Estimates for ideal, clean interfaces

According to ML-predicted r2SCAN+rVV10, Cu2ZnSiTe4 (110) (I-42m) grown on Cu3TaTe4 (110) (P-43m) has an interfacial work of separation of 0.6 J m-2.

According to ML-predicted r2SCAN+rVV10, corundum-structured Al2O3 (11−20) covered by Pt3Sn (111) (remark: this method failed a lab check: a work of adhesion's change between two substrates) has an interfacial work of separation of 0.9 J m-2.

According to ML-predicted r2SCAN+rVV10, YGe (010) (Cmcm) grown on Nb (110) (Im-3m) has an interfacial work of separation of 3.1 J m-2.

According to ML-predicted r2SCAN+rVV10, HoTe (100) (Fm-3m) grown on AgBr (100) (Fm-3m) (remark: this method failed a lab check: work of separation) has an interfacial work of separation of 0.8 J m-2.

At the ML-predicted r2SCAN+rVV10 level, Pnma SrRuO3(100) on Pm-3m HfRu(110) shows an interfacial work of separation of 3.5 J m-2.

According to ML-predicted r2SCAN+rVV10, YbSi2 (10-11) (P6/mmm) grown on CoGe (100) (C2/m) has an interfacial work of separation of 2.5 J m-2.

At the ML-predicted r2SCAN+rVV10 level, Sb2S3 (101) (Pnma) grown on TmOI (001) (P4/nmm) shows an interfacial work of separation of 0.2 J m-2.

According to ML-predicted r2SCAN+rVV10, YAg (111) (Pm-3m) grown on SnSe2 (0001) (P-3m1) (remark: this method failed a lab check: work of separation) has an interfacial work of separation of 3.9 J m-2.